Tl2Sn3Mo4Se4S11 in P-6m2 by ML-r2SCAN + spin-orbit coupling => r2SCAN gap with the coupling 0.7 eV
Nb2CaCsO6F in No. 74 by ML-r2SCAN + spin-orbit coupling => r2SCAN gap with the coupling 3.0 eV
C9H9N3O6 in No. 12 by ML-r2SCAN + spin-orbit coupling => r2SCAN gap with the coupling 3.3 eV
AtSnCl3 in No. 14 by ML-r2SCAN + spin-orbit coupling => r2SCAN gap with the coupling 1.8 eV